Surrogate-model predictions for materials that may not exist (not first-principles results):

Within ML-r2SCAN, scandium digermanide (ScGe2) in P6_222, hexagonal is found to have an average linear thermal expansion coefficient at 300 K of 15.3 ×10⁻⁶ K⁻¹.